Properties predicted by machine learning for real and hypothetical materials (not calculations)

1. ZnGa₂GeN₄ (I-42m, No. 121), Li substitutional on Zn: ML-r2SCAN with HSE06 band edges (remark: further charges may be stable) acceptor ionization energy (1−/0) 0.5 eV
2. Rb₃O (Cmme, No. 67): ML-r2SCAN+rVV10 predicted band gap 0.0 eV
3. Zr₅O₃ (Pmc2₁, No. 26): ML-r2SCAN predicted band gap 0.0 eV
4. Sr₂CaSi₂O₇ (C2/c, No. 15), Si on the Ca site, in the growth that favours it most: ML-r2SCAN with HSE06 band edges (remark: further charges may be stable) energy of defect formation with the Fermi level at the gap centre 1.0 eV
5. amorphous SiO2/HfO2 with an oxide layer of 75% V and 25% Ti: ML-r2SCAN (remark: a learned potential made the glass; this method failed a lab check; the HfO2 is largely crystalline) ΔV_th -0.22 V
6. ordered Mg₀.₆Cd₀.₄Te₀.₆S₀.₄ (R3m, No. 160): ML-r2SCAN and r2SCAN+rVV10 static k value 8
7. IrO₂(110)/1L MoSi₂N₄ contact: ML-r2SCAN+rVV10 unrelaxed separation energy per unit area 0.5 J/m2
8. melt-quenched amorphous Sr–Ta–Al–O (20.4 at.% Sr, 10.4 at.% Ta, 9.2 at.% Al and 60.1 at.% O): ML-r2SCAN (remark: a learned potential made the glass) ΔE_f -3.2 eV atom⁻¹